crystal & space group & method & result \\
\hline
C$_{14}$H$_{20}$O$_5$ & No. 4 & ML-r2SCAN+rVV10 & mean electron effective mass 9.0 m_e \\
CeTiO$_3$Br & No. 12 & ML-r2SCAN+U+rVV10 & shear modulus 33.8 GPa \\